Surrogate-model predictions

[ML-predicted HSE06] CuAu-I ordered InGaAs2, Fe_Ga-Na_In complex, an ordered alloy: binding energy (positive if they attract) (Fe_Ga(0) + Na_In(-1) → Fe_Ga–Na_In(-1)) = 0.25 eV
[estimated HSE06] diamond cubic Si [Fd-3m], nearest-neighbor pair of interstitial Cr and As at a Si site (remark: shallow levels aren't counted): transition level below conduction band (+1/0) = 0.04 eV
[estimated HSE06] Hf0.5Zr0.5O2 in hafnia's polar orthorhombic form, with Hf and Zr in alternate (001) planes, Si on Zr's site next to interstitial K: energy released by the reaction Si_Zr(-1) + K_i(+1) → Si_Zr–K_i(0) = 0.86 eV
[ML-predicted HSE06] monoclinic HfO2, nearest-neighbour pair of Nb at a site normally held by Hf and interstitial Na (remark: shallow levels aren't counted): transition level above valence band (+1/0) = 4.17 eV
[ML-HSE06] 2H-WSe2 [P63/mmc], F_i-O_i complex: binding energy (positive if they attract) (F_i(-1) + O_i(0) → F_i–O_i(-1)) = 0.31 eV
[ML-estimated HSE06] alpha-quartz SiO2, nearest-neighbour pair of substitutional Mg on the Si site and Ga on the O sublattice: reaction energy gain for Ga_O(+1) + Mg_Si(-2) → Ga_O–Mg_Si(-1) = 3.55 eV
[ML-estimated HSE06] A-type La2O3, interstitial Fe atom paired with a single Y atom replacing La at nearest-neighbour distance: association energy for Y_La(0) + Fe_i(+2) → Y_La–Fe_i(+2) = 0.3 eV
[surrogate HSE06] wurtzite ZnO [P63mc], complex of arsenic at an oxygen site and fluorine on the oxygen site: binding energy for As_O(+1) + F_O(+1) → As_O–F_O(+2) = -0.21 eV